{"compound": "La2I3Cl3", "space_group": "Cm", "method": "ML-r²SCAN", "static dielectric constant": 9.8}
{"compound": "Al0.25In0.75P/InP0.3125As0.6875 heterojunction, coherently strained to (001)-oriented In0.75Al0.25As", "method": "ML-HSE06 + SOC", "remark": "this method failed a lab check", "electron barrier from the first layer into the second [eV]": -0.63}
{"compound": "ordered Ti0.5Zr0.5C", "space_group": "P4/mmm", "system": "carbon vacancy (v_C) diffusion, path: the easiest", "method": "ML-r²SCAN on a learned potential's paths", "migration barrier [eV]": 3.77}
{"compound": "In0.625Ga0.375As0.5P0.5/Al0.3125In0.6875P heterojunction, coherently strained to (001)-oriented InP", "method": "ML-HSE06 + SOC", "remark": "this method failed a lab check", "hole barrier from the first layer into the second [eV]": 0.33}
{"compound": "rock-salt MgO(100) on an emplectite BiCuS2(001) substrate", "method": "ML-r²SCAN+rVV10", "remark": "this method failed a lab check", "work of separation [J/m²]": 0.40}
{"compound": "ordered Ga0.5Al0.5Sb", "space_group": "P-4m2", "system": "carbon at the antimony position", "method": "ML-r²SCAN+rVV10 with HSE06 band edges", "remark": "further charges may be stable", "transition level above valence band (0/-1) [eV]": 0.02}
{"compound": "amorphous silicon strontium aluminum oxide (Si0.45Sr0.29Al0.26O1.58)", "method": "an ML model of a learned potential", "density [g/cm³]": 3.11}
{"compound": "Ba8Al2O11", "space_group": "P-3m1", "method": "ML-r²SCAN", "formation energy [eV per atom]": -2.95}
{"compound": "CaAc3N4", "space_group": "P-6m2", "method": "ML-r²SCAN", "plasma frequency [eV]": 1.80}
{"compound": "Y6SnLa2S3", "space_group": "C2/m", "method": "ML-r²SCAN", "bulk modulus [GPa]": 61}
{"compound": "LaYMo2N6", "space_group": "Pbca", "system": "magnesium at the lanthanum position, at the chemical potential limit most favorable to the defect", "method": "ML-r²SCAN with HSE06 band edges", "remark": "further charges may be stable", "formation energy with Fermi level in mid gap [eV]": 2.56}
{"compound": "La2Al4Cd2Mo", "space_group": "C2/m", "method": "ML-GGA-PBEsol", "shear modulus [GPa]": 41.5}
{"compound": "a-SiO2–K2O (96.4 mol% SiO2, 3.6 mol% K2O)", "method": "ML-r²SCAN+rVV10", "remark": "a learned potential made the glass", "formation energy [eV/atom]": -2.96}
{"compound": "Mg3Fe2Ga4Te12", "space_group": "I-42m", "system": "aluminum at the magnesium position", "method": "an ML model of the study of a defect (r²SCAN, against HSE06's band edges)", "remark": "further charges may be stable", "defect's formation energy in mid-gap, under the growth that favours it [eV]": 0.17}
{"compound": "a-Ge42Si17Se41 (at.%)", "method": "ML-r²SCAN+rVV10", "remark": "a learned potential made the glass", "formation energy [eV/atom]": -0.09}
{"compound": "Y2ScInS6", "space_group": "P2_1/c", "system": "(010) slab, from the bulk band edges", "method": "ML-r²SCAN", "ionization potential [eV]": 6.39}
{"compound": "Ag2CaSiTe4", "space_group": "I-42m", "method": "ML-r²SCAN and r²SCAN+rVV10", "static dielectric constant": 10.6}
{"compound": "cubic BP(110) on a cubic CoAl2O4(110) substrate", "method": "ML-r²SCAN+rVV10", "remark": "this method failed a lab check", "work of separation [J/m²]": 1.72}
{"compound": "amorphous SiO2/HfO2 stack with an oxide layer whose cations are 75% lead and 25% magnesium", "method": "ML-r²SCAN", "remark": "a learned potential made the glass; this method failed a lab check; the HfO2 is largely crystalline", "threshold shift [V]": -0.817}
{"compound": "Zr5Si3 on 3C-SiC(001)", "method": "ML-r²SCAN", "interface energy [J/m²]": 1.99}
{"compound": "MnIr2Sn", "space_group": "P4/mmm", "method": "ML-r²SCAN", "bulk modulus [GPa]": 212}
{"compound": "monolayer HfS2 on PtTe", "method": "ML-r²SCAN+rVV10 with HSE06 band edges", "remark": "this method failed a lab check", "electron barrier [eV]": 0.28}
{"compound": "SrGeN2", "space_group": "I-42d", "system": "(001) slab", "method": "ML-r²SCAN+rVV10", "ionization potential [eV]": 3.99}
{"compound": "ZrSi3S8", "space_group": "P2_1", "system": "zirconium antisite on the silicon site", "method": "ML-HSE", "remark": "further charges may be stable", "transition level above valence band (+1/0) [eV]": 0.23}